formula & symmetry & system & method & remark & result \\
\hline
ZrNi$_3$(0001) deposited on Y$_2$O$_3$(110) & - & - & ML-r2SCAN+rVV10 & this method failed a lab check & work of separation (WoS) 1.67 J/m2 \\
Si$_{33.5}$La$_{4.1}$O$_{40.5}$N$_{21.8}$ glass & - & - & ML-DFT-r2SCAN & a learned potential made the glass & formation energy per atom -2.27 eV per atom \\
orthorhombic AgBeVO$_4$ (silver beryllium vanadium oxide) & #62 & interchange of one Ag atom and one Be atom, charge: 0 & ML-DFT-r2SCAN & - & formation energy of a pair of neighbouring anti-site defects 1.69 eV \\
PbHf$_{0.5}$Sn$_{0.5}$O$_3$/BaZr$_{0.5}$Sn$_{0.5}$O$_3$ heterostructure, strained to Ba$_{0.5}$Pb$_{0.5}$Sn$_{0.5}$Ti$_{0.5}$O$_3$ (001) & - & - & an ML model of a dielectric-dependent hybrid + SOC & this method failed a lab check & conduction band offset ΔE$_c$ (positive if lower in PbHf$_{0.5}$Sn$_{0.5}$O$_3$) 2.18 eV \\
HgCu3O4 & I41/amd & - & ML-r2SCAN+U & - & formation energy per atom -0.63 eV per atom \\
cubic Ti$_3$NbC$_4$ (titanium niobium carbide) & #221 & - & ML-DFT-r2SCAN & - & shear modulus of elasticity 212 GPa \\
germanium-silicon-tellurium glass (21 at.% Ge, 13 at.% Si and 66 at.% Te) & - & - & ML-r2SCAN+D3 & a learned potential made the glass & formation energy per atom 0.05 eV per atom \\
Ag1 F7 Mn1 & P-1 & - & ML-DFT-r2SCAN & - & formation energy per atom -1.95 eV per atom \\
Ca4FeNi2C5 & C2/m & - & ML-DFT-r2SCAN & - & B$_0$ 81 GPa \\
Hg in Ag at 550 K & - & - & ML-DFT-r2SCAN & - & ΔG$_{seg}$ at grain boundaries -0.14 eV \\
Ca8Sb5Se & I-4 & - & ML-r2SCAN+rVV10 & - & formation energy per atom -1.35 eV per atom \\
orthorhombic iron diphosphide (FeP$_2$) & #58 & O substituting for P, in the growth limit that most favours this defect & ML-r2SCAN with HSE06 band edges & further charges may be stable & formation energy with the Fermi level at midgap 2.57 eV \\
tetragonal Ho$_2$CaSi$_2$ (holmium calcium silicide) & #127 & (221) slab & ML-DFT-r2SCAN & - & E$_{vac}$ − E$_F$ 3.25 eV \\
monoclinic Ag$_2$BF$_8$Fe & #10 & - & ML-r2SCAN+U & - & B$_0$ 36.0 GPa \\
orthorhombic calcium orthostannate (Ca$_2$SnO$_4$) & #65 & temperature: 300 & ML-DFT-r2SCAN & - & directionally averaged lattice thermal conductivity κ$_l$ at 300 K for a monoisotopic composition (Peierls–Boltzmann equation, r2SCAN) 15.5 W m-1 K-1 \\
orthorhombic RuS$_4$Sn$_5$TaTe$_7$ & #38 & - & ML-r2SCAN+rVV10 & - & formation energy per atom -0.35 eV per atom \\
trigonal B$_6$C$_3$Li$_2$Zr & #143 & - & ML-DFT-r2SCAN & - & estimated band gap 0.00 eV \\
Zr/Nb-doped Al$_2$O$_3$ glass (15 cation % Zr and 8 cation % Nb) & - & - & ML-r2SCAN+rVV10 & a learned potential made the glass & mass density (ρ) 3.82 g cm⁻³ \\
tetragonal B$_{15}$Hg$_2$Nb$_4$TaTi$_4$ & #99 & (001) slab & ML-DFT-r2SCAN & - & r2SCAN-calculated adsorption energy E$_{ads}$ for H$_2$O -0.35 eV \\
tetragonal niobium oxyphosphate & - & - & ML-DFT-HSE06 & - & estimated band gap 4.79 eV \\
triclinic C$_{12}$H$_{16}$N$_2$O$_5$ & #2 & - & ML-r2SCAN+rVV10 & - & conduction-band effective mass 7.5 m₀ \\
monoclinic Ta$_2$Nb$_9$ intermetallic & #12 & (211) slab & ML-DFT-r2SCAN & - & surface formation energy 2.44 J/m2 \\
R3c BiFeO3(11-20) on I-42d AgAlTe2(101) & - & - & ML-r2SCAN+rVV10 & this method failed a lab check & work of separation (WoS) 1.24 J/m2 \\
crystalline Sc on amorphous Al2O3 with 2 O/nm² between them & - & - & ML-DFT-r2SCAN & a learned potential made the glass; this method failed a lab check & eWF 3.31 eV \\
cubic erbium titanate (Er$_2$Ti$_2$O$_7$) & #227 & (310) slab, from the bulk band edges & ML-DFT-r2SCAN & 4f levels left out & ionization energy 6.51 eV \\
cubic LiMgP (lithium magnesium phosphide) & #215 & (221) slab & ML-DFT-r2SCAN & - & surface formation energy 0.82 J/m2 \\
rhombohedral Cs$_2$O$_{12}$Te$_3$Ti & #166 & - & ML-DFT-r2SCAN & - & formation energy per atom -1.72 eV per atom \\
orthorhombic CoZn$_2$S$_4$ (cobalt zinc sulfide) & #74 & neutral S vacancy, sulfur-rich environment & ML-DFT-r2SCAN & - & defect formation energy 1.11 eV \\
β-Al0.5Ga1.5O3/β-Al0.75In0.25GaO3 on β-Al1.25In0.5Ga0.25O3(001) & - & - & an ML model of a dielectric-dependent hybrid + SOC & this method failed a lab check & conduction band offset ΔE$_c$ (positive if lower in β-Al$_{0.5}$Ga$_{1.5}$O$_3$) 0.07 eV \\
Ta$_{0.8}$Nb$_{0.2}$O$_{1.52}$P$_{0.65}$ deposited on 4H-SiC & - & - & ML-r2SCAN with hybrid band edges & a learned potential made the glass; this method failed a lab check & electron tunneling barrier -0.01 eV \\
tetragonal BaS$_5$Si$_2$ & #121 & - & ML-r2SCAN+rVV10 & - & shear modulus of elasticity 15.7 GPa \\
monoclinic O$_6$PbSi$_2$Zn & #15 & - & ML-DFT-r2SCAN & - & r2SCAN electronic dielectric constant 3.39 \\